- Ra₈In₆O₁₇ (C2/m, no. 12): ML-r2SCAN valence-band hole effective mass 1.91 m₀
- CaZrO4 (Pm): ML-r2SCAN valence-band hole effective mass 2.29 m₀
- Cs₄RbK₃F₈ (R3̄m, no. 166): ML-r2SCAN valence-band hole effective mass 3.5 m₀
- KLaZn₂Se₄ (P4/mmm, no. 123): ML-r2SCAN valence-band hole effective mass 0.84 m₀
- C12H14Nb2N2 (P21/c): ML-r2SCAN+rVV10 valence-band hole effective mass 7.5 m₀
- Ga(HF₂)F₂ (C2/c, no. 15): ML-r2SCAN+rVV10 valence-band hole effective mass 7.9 m₀
- CsNaMnAs₂O₆ (P2₁, no. 4): ML-r2SCAN+U valence-band hole effective mass 20.4 m₀
- MnTaO₄ (P2/c, no. 13): ML-r2SCAN+U valence-band hole effective mass 2.10 m₀
- LuCrCoBiF₁₂ (I4̄m2, no. 119): ML-r2SCAN+U valence-band hole effective mass 9.4 m₀
- Sr₂ZnSbP (P2₁/m, no. 11): ML-r2SCAN+rVV10 valence-band hole effective mass 0.230 m₀
- SrZrV₂Ru₂O₁₁ (P2₁/c, no. 14): ML-r2SCAN valence-band hole effective mass 6.3 m₀
- Sr2Mg2As2Se (R-3m): ML-r2SCAN valence-band hole effective mass 0.70 m₀
- Ba₃Pr₂H₂O₅ (Imm2, no. 44): ML-r2SCAN valence-band hole effective mass 2.10 m₀
- CuP₃O₉ (P2₁2₁2₁, no. 19): ML-r2SCAN valence-band hole effective mass 7.8 m₀
- Ba2VAmO6 (P-1): ML-r2SCAN valence-band hole effective mass 5.1 m₀
- Ni2Hf3O8 (C2/m): ML-r2SCAN+U valence-band hole effective mass 3.6 m₀
- C4H16In2O2Sb2Se7 (C2/c): ML-r2SCAN+rVV10 valence-band hole effective mass 4.3 m₀
- Hf₂Ir₂InSb (I4̄2d, no. 122): ML-r2SCAN valence-band hole effective mass 0.76 m₀
- C20H22ReF6N2O6Sb (P-1): ML-r2SCAN+rVV10 valence-band hole effective mass 21.6 m₀
- Ga₂MoN₄ (R3̄, no. 148): ML-r2SCAN valence-band hole effective mass 2.48 m₀
- Ba₉Sr₆S₂₀I₁₀ (P2₁/c, no. 14): ML-r2SCAN+rVV10 valence-band hole effective mass 4.2 m₀
- FrTlO2 (Imm2): ML-r2SCAN valence-band hole effective mass 2.25 m₀
- BaSrBi₂S₅ (P1, no. 1): ML-r2SCAN+rVV10 valence-band hole effective mass 0.67 m₀
- Na₂SiOS₂ (Cmc2₁, no. 36): ML-r2SCAN+U valence-band hole effective mass 3.03 m₀